Rough figures, taken from calculations and perturbed at random

| crystal | symmetry | system | method | remark | result |
|---|---|---|---|---|---|
| zinc-blende gallium monoarsenide | - | S–vacancy pair moving on the As sublattice, -2 charge state | approximate HSE06 | - | migration barrier for 3D diffusion 2.87 eV |
| HfSiO4 | I41/amd | Pt migration by the interstitial mechanism, zircon-type, charge 0 | approximate r²SCAN | - | E_mig along [0 0 1] 0.8 eV |
| LiTaO3 | R3c | Pd migration by the interstitial mechanism, rhombohedral, charge +2, unpaired electrons: 2 | approximate r²SCAN | If the spin changes on the way, to 0 unpaired electrons, the barrier in r2SCAN could be as low as 1.75 eV; If the spin changes on the way, to 0 unpaired electrons, the barrier in HSE06 could be as low as 1.71 eV | migration barrier for 3D diffusion 2.31 eV |
| zinc-blende cadmium(II) telluride | - | Brᵢ diffusion, +1 charge state | approximate r²SCAN | - | migration barrier for 3D diffusion 0.32 eV |